1. Zr₃Co₂Sb [P-42m]: ML-r²SCAN Young's modulus 136 GPa
2. Ta₂Ti₆SBr₃ [C2/m]: ML-r²SCAN absorption of a small sphere in water (400 to 700 nm) 15.4 μm²/μm³